{"compound": "C11H12N2O4S", "space_group": "P-1", "method": "ML-r2SCAN+rVV10", "shear modulus [GPa]": 5.9}
{"compound": "P42/mnm TaO2(100) on F-43m InAs(100)", "method": "ML-r2SCAN+rVV10", "remark": "this method failed a lab check", "work of separation [J/m²]": 0.80}
{"compound": "RhGeTe", "space_group": "Pbca", "system": "Po on Te's site, in the growth that favours it most", "method": "ML-r2SCAN with HSE06 band edges", "remark": "further charges may be stable", "formation energy with Fermi level in mid gap [eV]": 0.33}
{"compound": "PdTiO4", "space_group": "I41/a", "system": "(114) surface", "method": "an ML model of the study of adsorption in HSE06 (starting from r2SCAN's structures)", "adsorption energy of F by HSE06 [eV]": 0.94}
{"compound": "Co(0001) in contact with Co-terminated CoSi(111)", "method": "ML-r2SCAN+rVV10", "remark": "this method failed a lab check", "work of separation [J/m²]": 3.78}
{"compound": "Mg4Sn2GePbO11", "space_group": "P21", "method": "ML-DFT-HSE06", "electronic permittivity": 3.74}
{"compound": "K3TiRh2Se3S6", "space_group": "P2_1", "method": "ML-r2SCAN+rVV10", "mean electron mass [electron masses]": 4.4}
{"compound": "Sn(OH)Br", "space_group": "R3m", "method": "ML-PBE0", "remark": "without LO-TO splitting", "top optical phonon [cm⁻¹]": 3512}